According to ML-r2SCAN+rVV10 with HSE06 band edges, Fm-3m Cs2GeF6(111) on F-43m BP(111)B, fit 2 has a VBM of the film relative to the substrate of -4.20 eV.
At the ML-r2SCAN+rVV10 with HSE06 band edges level, F-43m BP(110) on P-3m1 Ba5Nb4O15(0001) shows a VBM of the film relative to the substrate of 0.16 eV.